These calculated values have been blurred a little, so none is exact

| formula | symmetry | case | method | remark | result |
|---|---|---|---|---|---|
| 2H-MoS2 | - | O_S substitution next to a V_S vacancy | approximate HSE06 | - | stabilization energy of the pair in O_S(0) + v_S(0) → O_S–v_S(0) -0.33 eV |
| antiferrodistortive SrTiO3 | - | first-neighbour pair formed by the V_Sr defect and Na at a site normally held by Sr | approximate HSE06 | sensitive to the host's soft mode; the perfect host can distort, which the reference lacks | complex binding energy for total charge -3 0.16 eV |
| monoclinic HfO2 | - | C on O's site next to S on O's site | approximate HSE06 | C_O–S_O(+6) may not be converged; the host may rearrange around C_O(+6); C_O(+6) may not be converged; a level of C_O–S_O may be missing | binding energy associated with C_O(+6) + S_O(0) → C_O–S_O(+6) 1.44 eV |
| m-ZrO2 | - | vacancy of Zr next to interstitial H | approximate HSE06 | the host may rearrange around v_Zr–H_i(+1); the host may rearrange around v_Zr(0); v_Zr can rearrange into a lower defect | complex binding energy for total charge +1 1.01 eV |
| bixbyite In2O3 | - | substitutional Ge on the In site paired with Ge substituting for In at nearest-neighbour distance | approximate HSE06 | - | binding energy with the Fermi level at mid-gap -0.33 eV |
| Cu2O | Pn-3m | first-neighbour pair formed by substitutional N on the O site and substitutional Zn on the Cu site | approximate HSE06 | - | binding energy at E_F = the valence band's top 0.34 eV |
| 4H-SiC | - | N_C-P_C pair | approximate HSE06 | - | binding energy (positive if they attract) (N_C(+1) + P_C(+1) + e⁻ → N_C–P_C(+1)) 0.36 eV |
| wurtzite BeO | - | Li replacing a Be atom next to an O vacancy | approximate HSE06 | - | defect-pair binding energy for Li_Be(-1) + v_O(+2) → Li_Be–v_O(+1) 1.89 eV |
| beta-Si3N4 | - | Mg atom occupying a Si site beside a C_Si substitution | approximate HSE06 | - | energy gain upon C_Si(0) + Mg_Si(0) → C_Si–Mg_Si(0) 2.53 eV |
| HfSiO4 | I41/amd | Y in place of one Hf atom paired with a H interstitial | approximate HSE06 | - | fixed-charge binding energy (q = -2) -0.36 eV |
| theta-Al2O3 | C2/m | O vacancy paired with interstitial H | approximate HSE06 | - | binding energy (positive if they attract) (between neutral defects) 2.43 eV |
| diamond cubic Si | Fd-3m | Ge_Si-N_i complex | approximate HSE06 | - | binding energy associated with Ge_Si(0) + N_i(0) → Ge_Si–N_i(0) 0.19 eV |
| germanium | - | P on Ge's site next to S on Ge's site | approximate HSE06 | - | binding energy for P_Ge(+1) + S_Ge(0) → P_Ge–S_Ge(+1) 0.7 eV |
| wurtzite ZnO | - | N-on-O substitution in the first coordination shell of one H atom in an interstitial position | approximate HSE06 | N_O–H_i(+4) may not be converged; the host may rearrange around N_O(+3) | binding energy (attraction positive) for N_O(+3) + H_i(+1) → N_O–H_i(+4) -1.08 eV |
| CuAu-I ordered InGaAs2 | P-4m2 | sulfur substituting for arsenic paired with a zinc atom occupying a gallium site, an ordered alloy | approximate HSE06 | - | binding energy (positive if they attract) (S_As(+1) + Zn_Ga(-1) → S_As–Zn_Ga(0)) 0.58 eV |
| zinc-blende GaAs | - | one Mg atom in place of a host Ga atom adjacent to As at a site normally held by Ga | approximate HSE06 | - | association energy for As_Ga(+1) + Mg_Ga(-1) → As_Ga–Mg_Ga(0) -0.01 eV |